Calculated results with some random noise added

crystal, symmetry, case, method, remark, result
α-Al2O3, -, extra H atom between lattice sites and one Y atom in place of a host Al atom on neighbouring sites, approximate HSE06, -, binding energy of the pair in charge state -1 0.62 eV
4H-SiC, -, N_C-O_i complex, approximate HSE06, -, binding energy (Fermi level at the valence band's top) -0.01 eV
ferroelectric orthorhombic HfO2, -, Si on the Hf sublattice directly beside a single Ti atom replacing Hf, approximate HSE06, Si_Hf–Ti_Hf(-4) may not be converged, transition level above valence band (-3/-4) 5.31 eV
GeO2, P42/mnm, "Be migration by the interstitial mechanism, rutile, charge +2", approximate HSE06, -, energy barrier for diffusion (excluding formation) (along [0 0 1]) 0.73 eV
ZrO2, -, "Sn_Zr-V_Zr pair, q = -4, monoclinic", approximate r2SCAN, -, migration energy (along [0 0 1]) 2.89 eV
wurtzite GaN, -, complex of substitutional phosphorus on the nitrogen sublattice and a F_i interstitial, approximate HSE06, -, +1/-1 charge-state transition energy above the VBM 0.96 eV
beta-Ga2O3, C2/m, Mg_Ga-Zn_Ga pair, approximate HSE06, the host may rearrange around Mg_Ga–Zn_Ga(+1), association energy for Mg_Ga(0) + Zn_Ga(+1) → Mg_Ga–Zn_Ga(+1) 0.34 eV
α-quartz SiO2, -, nearest-neighbour configuration of one S atom in place of a host O atom and a single Ga atom replacing Si, approximate HSE06, Ga_Si–S_O(+3) has rearranged away from the named sites; Ga_Si–S_O(+3) may not be converged; S_O(+2) may not be converged; the host may rearrange around S_O(+2), binding energy (positive if they attract) (Ga_Si(+1) + S_O(+2) → Ga_Si–S_O(+3)) 4.68 eV
bulk 2H-WSe2, -, Re_W substitutional defect with Cl occupying one Se site as its nearest neighbour, approximate HSE06, the donor level of Re_W is probably too deep, binding energy (positive if they attract) (between neutral defects) 0.73 eV
"Hf0.5Zr0.5O2 in hafnia's polar orthorhombic form, with Hf and Zr in alternate (001) planes", -, complex of C occupying one O site and C substituting for O at nearest-neighbour separation, approximate HSE06, a level of C_O–C_O may be missing, pair binding energy at total charge +2 5.46 eV
zinc-blende GaSb, F-43m, Be-on-Ga substitution and Zn substituting for Ga on neighbouring sites, approximate HSE06, -, stabilization energy of the pair in Be_Ga(-1) + Zn_Ga(-1) → Be_Ga–Zn_Ga(-2) -0.53 eV
wurtzite AlN, -, Li on the Al site paired with substitutional Mg on the Al sublattice, approximate HSE06, -, (+1/0) level measured from the valence band maximum 0.69 eV
cubic Y2O3, -, nearest-neighbor pair of a V_O vacancy and Al replacing an Y atom, approximate HSE06, -, binding energy evaluated at the conduction band's bottom 0.63 eV
InGaZnO4, P2/m, "Li_Zn-W_In complex, an ordered alloy", approximate HSE06, W_In(+3) may not be converged, binding energy of the pair in charge state +2 0.79 eV
c-Si, -, Pt on Si's site, approximate HSE06, -, ε(0/-1) above the valence band maximum 0.57 eV
germanium, -, nearest-neighbor pair of Ga in place of one Ge atom and Al at a Ge site, approximate HSE06, Al_Ge–Ga_Ge(0) may not be converged, "complex binding energy, Al_Ge(-1) + Ga_Ge(-1) + 2 h⁺ → Al_Ge–Ga_Ge(0) -0.37 eV"
β-Si3N4, P63/m, 1NN complex of the Ge_Si substitutional defect with substitutional P on the Si site, approximate HSE06, Ge_Si–P_Si(-3) has rearranged away from the named sites; some electrons of Ge_Si–P_Si(-3) may be the host's own, -1/-3 transition level relative to the CBM (downward) 0.68 eV
wurtzite ZnO, P63mc, Li_Zn-Si_Zn pair, approximate HSE06, a level of Li_Zn(0) may be missing; Li_Zn probably holds its hole too weakly here, binding energy of the neutral pair 3.59 eV
h-BN, -, substitutional Si on the B site in the first coordination shell of N substituting for B, approximate HSE06, the host may rearrange around N_B–Si_B(0); the host may rearrange around N_B–Si_B(-1), ε(0/-1) referenced to the valence band edge 3.59 eV
zinc-blende GaAs, F-43m, As_Ga-B_Ga complex, approximate HSE06, -, fixed-charge binding energy (q = 0) 0.48 eV
2H-WS2, P63/mmc, C_S-V_W pair, approximate HSE06, v_W(-3) may not be converged, complex binding energy with E_F at the conduction band's bottom -0.48 eV
c-BAs, -, Be on the B sublattice in the first coordination shell of As occupying one B site, approximate HSE06, -, reaction energy gain for As_B(+2) + Be_B(-1) → As_B–Be_B(+1) 0.87 eV
rhombohedral LaAlO3, -, substitutional F on the O sublattice next to N on the O site, approximate HSE06, the host may rearrange around F_O–N_O(+2), +2/+1 ionization level above the VBM 1.11 eV